Source of all values: a machine-learned model estimating the named method's output, not calculations or measurements. Some random noise has been added.

Modelling the NiAl(110)/olivine-type BeAl2O4(100) interface with 6.2 atoms/nm² of H (remark: not checked against measurements) with ML-DFT (r2SCAN), one finds that the work of separation is about 0.6 J/m2.
The ML-r²SCAN+rVV10 value of the relaxed work of separation (impurity left on the energetically preferred surface) for W(110) bonded to N-terminated TaN(10-12) (tungsten carbide type) with 10.5 atoms of P per square nanometre in between (remark: this method has passed no lab check, and failed one on pairs that react) is 1.7 J/m2.
Estimated impurity-modified work of separation for Ru(0001) in contact with X2 oxyorthosilicate-type Y2SiO5(-111) across an interface containing 4.0 Cr atoms per square nanometre (remark: this method failed a lab check: a work of adhesion's change between two substrates) (ML-r²SCAN+rVV10): 1.9 J/m2.
The ML-DFT (r2SCAN) relaxed work of separation (impurity left on the energetically preferred surface) for the RuAl(110)/rock salt-type NaCl(110) interface with S at an areal density of 13.7 nm^-2 (remark: not checked against measurements) is about 0.1 J/m2.
At the ML-r²SCAN+rVV10 level, the relaxed interfacial work of separation for the Ta(110)/rhombohedral oxyfluoride-type YOF(0001) interface with Mg impurities at 4.8e14 cm⁻² (remark: this method failed a lab check: a work of adhesion's change between two substrates) is 0.9 J/m2.
The entry for Ir(111) on TiO2(101) (rutile type) with H at a dose of 1.3e15 cm^-2 where the two meet (remark: this method failed a lab check: a work of adhesion's change between two substrates) records the ML-r²SCAN+rVV10 relaxed work of adhesion as about 0.57 J/m2.
We report the ML-DFT (r2SCAN) film-substrate work of separation (including relaxation, with the impurity remaining on the surface where it is more stable) for the In(101)/C-terminated ζ-Fe2N-type W2C(110) stack with N impurities at 1.4e15 cm⁻² between the layers (remark: not checked against measurements) as about 0.69 J/m2.
With the ML-DFT (r2SCAN) functional, the work of adhesion (energy per area to part the interface into relaxed surfaces, leaving the impurity where the energy is lower) for B-terminated aluminium diboride-type TiB2(0001) coated with La(001), with 1.00 ML of B at the boundary (remark: not checked against measurements) works out to 2.9 J/m2.
Note on the W(110)-on-rock salt-type MgO(110) interface carrying 3.3 atoms/nm² of N (remark: this method failed a lab check: a work of adhesion's change between two substrates): film-substrate work of separation (including relaxation, with the impurity remaining on the surface where it is more stable) with ML-r²SCAN+rVV10 is about 1.70 J/m2.
The ML-DFT (r2SCAN) number for the separation energy per unit area (after relaxation, impurity kept on the side that minimizes the energy) of an overlayer of TiN(001) on SiO2(001) (α-cristobalite type) with O at 0.50 monolayer coverage at the buried interface (remark: not checked against measurements) is 1.9 J/m2.
The short answer is that the ML-DFT (r2SCAN) work of separation (relaxed separated slabs minus the joined interface, per unit area, with the impurity on its preferred side) for CuAu(101) on tugarinovite-type WO2(100) with 12.3 atoms/nm² of C trapped beneath the film (remark: not checked against measurements) is 1.0 J/m2.
ML-DFT (r2SCAN) | an overlayer of Pb(001) on Ta-terminated aluminium diboride-type TaB2(0001) with Cr at an areal density of 4.0 nm^-2 at the buried interface (remark: not checked against measurements) | relaxed work of adhesion | about 2.15 J/m2
Method: ML-r²SCAN+rVV10; property: relaxed separation work; structure: the TiN(001)-on-FeB-type HfSi(111) interface carrying S at a coverage of 0.09 ML (remark: this method has passed no lab check, and failed one on pairs that react); value: about 1.23 J/m2.
For reference, the ML-r²SCAN+rVV10 relaxed adhesion energy (work per area to split the interface, minimized over which surface keeps the impurity) for a layer of Mo(110) on a substrate of bixbyite-type Y2O3(110) with 7.6e14 atoms/cm² of N sandwiched between them (remark: this method failed a lab check: a work of adhesion's change between two substrates) is 1.4 J/m2.
